Within ML-r2SCAN with HSE06's shift, a-(Si0.59Ge0.41)O2 (remark: a learned potential made the glass; this method failed a lab check) is found to have a predicted Eg (Tauc) of 5.77 eV.

Within ML-DFT (r2SCAN), CaAl12Si4O27 [P-3] (remark: without LO-TO splitting) is found to have a highest Γ-point phonon frequency of 1001 cm⁻¹.

The (100) facet of SnNb6Se [Pmma, no. 51] was studied in ML-r2SCAN+rVV10, where its E_surf equals 1.90 J/m².

Within ML-r2SCAN+rVV10, Rb3GeSb3 [P-1, no. 2] is found to have an average electron effective mass of 1.00 m_e.